Neural-network predictions for known or invented materials:

Within ML-r2SCAN with hybrid band edges, a GaN channel with an a-Si₀.₅Ge₀.₅O₁.₇₁N₀.₁₉ dielectric (remark: a learned potential made the glass; this method failed a lab check) is found to have a CBO (Si₀.₅Ge₀.₅O₁.₇₁N₀.₁₉ relative to GaN) of 2.0 eV. NaNbO3/SrZr0.25Ge0.75O3 on PrScO3(001) was studied in an ML model of a dielectric-dependent hybrid with spin–orbit coupling (remark: this method failed a lab check), where its VBM of NaNbO₃ relative to SrZr₀.₂₅Ge₀.₇₅O₃ equals 0.1 eV. Within ML-r2SCAN+rVV10, Rh₂CoRb₂S₄ (Amm2) is found to have an effective mass of a hole (m*h) of 3.0 m0. Within ML-r2SCAN+U, Fe2O2(CeO3) (R-3) (at 300 K) is found to have an isotopically pure κph of 5 W/m-K.